A fitted model's guesses for real and hypothetical materials.

At the ML-r²SCAN with HSE06 band edges level, Mn(Ga) in ordered GaAs0.875Sb0.125 [F-43m] (remark: further charges may be stable) shows a trap level Et − Ev (0/-) of 0.2 eV. According to ML-r2SCAN, the (11-23) face of ordered Hf0.125Zr0.875OSe [R3] has an E_surf of 0.7 J/m2. According to ML-r²SCAN+rVV10 with HSE06 band edges, the Fe4N(100)/Si2CN4(100) contact (remark: this method failed a lab check) has an electron Schottky barrier of 3.2 eV. According to ML-r²SCAN+rVV10 with HSE06 band edges, a Rh(001)/Y2SiO5(−111) stack has an electron Schottky barrier of 3.4 eV. At the ML-r2SCAN level, the amorphous SiO2/HfO2 interface modified by an oxide layer of 75 at.% Lu and 25 at.% B on a cation basis (remark: a learned potential made the glass; this method failed a lab check; the HfO2 is largely crystalline) shows a ΔVt of -0.20 V. At the ML-r²SCAN, quasi-harmonic to first order level, TaTi2Al4N6 [Pm-3m] shows a mean linear thermal expansion coefficient at 300 K from r2SCAN of 8 ×10⁻⁶ K⁻¹. According to ML-r2SCAN, Ag3Sn on amorphous HfO2 (remark: a learned potential made the glass) has an ideal work of separation with unrelaxed surfaces of 0.5 J/m2. At the ML-r2SCAN level, Zr(PO4)F [C2/m] (remark: without LO-TO splitting) shows a highest optical phonon frequency at Γ of 1152 cm⁻¹. At the ML-r²SCAN with HSE06 band edges level, V(Cu) in CuBTeS [Cc] (Δμ at the growth limit of lowest defect ΔHf) (remark: further charges may be stable) shows a formation energy ΔEf with the Fermi level at the center of the bandgap of -0.4 eV. According to ML-r2SCAN, Zr3O3P2 [Cm] has an optical dielectric constant of 9. According to ML-r2SCAN, the (100) face of ReIrBe2 [Fm-3m] has a work function Φ of 4.5 eV. At the ML-HSE06 + SOC level, the Al0.1875Ga0.8125N/In0.25Ga0.75N interface on ZnO(0001) (remark: this method failed a lab check) shows an electron barrier from Al0.1875Ga0.8125N into In0.25Ga0.75N of -0.8 eV.